Predictions of a model fitted to DFT for materials that may not exist (not simulated directly).

Re2Al9 (space group P21/c, #14); ML-r2SCAN meta-GGA; minimum unscreened plasma energy over polarizations 2.02 eV
Mn3Rh3Si2B (space group P2/m, #10); ML-r2SCAN meta-GGA; minimum unscreened plasma energy over polarizations 2.17 eV
TiNiAsAl (space group Pmmm, #47); ML-r2SCAN meta-GGA; minimum unscreened plasma energy over polarizations 3.12 eV
SrPd3Au4 (space group Immm, #71); ML-r2SCAN meta-GGA; minimum unscreened plasma energy over polarizations 3.58 eV
Sr2Mg3GaCu2Sn5 (space group P-4m2, #115); ML-r2SCAN meta-GGA; minimum unscreened plasma energy over polarizations 1.39 eV
Ni2PdBi6 (space group P-31m, #162); ML-r2SCAN+rVV10; minimum unscreened plasma energy over polarizations 4.04 eV
Ca2CuGe3 (space group Fmmm); ML-r2SCAN meta-GGA; minimum unscreened plasma energy over polarizations 1.71 eV
Fe3Ge3Al2 (space group Pmmm, #47); ML-r2SCAN meta-GGA; minimum unscreened plasma energy over polarizations 1.76 eV
ScPd3Si6 (space group P21/m, #11); ML-r2SCAN meta-GGA; minimum unscreened plasma energy over polarizations 1.90 eV
Y2Ta3CuTe4 (space group C2/m); ML-r2SCAN+rVV10; minimum unscreened plasma energy over polarizations 1.19 eV
Sr2CaTlPt (space group Pmn21, #31); ML-r2SCAN meta-GGA; minimum unscreened plasma energy over polarizations 1.99 eV
ScZr2Ga9 (space group P4/mmm, #123); ML-r2SCAN meta-GGA; minimum unscreened plasma energy over polarizations 6.27 eV
Mo4GeSiN2 (space group P-6m2, #187); ML-r2SCAN meta-GGA; minimum unscreened plasma energy over polarizations 2.82 eV
ZnTaPd2 (space group P4/mmm, #123); ML-r2SCAN meta-GGA; minimum unscreened plasma energy over polarizations 5.56 eV
SrAgSn2 (space group R-3m, #166); ML-r2SCAN meta-GGA; minimum unscreened plasma energy over polarizations 2.85 eV
W4AlGeC2 (space group P-6m2, #187); ML-r2SCAN meta-GGA; minimum unscreened plasma energy over polarizations 3.26 eV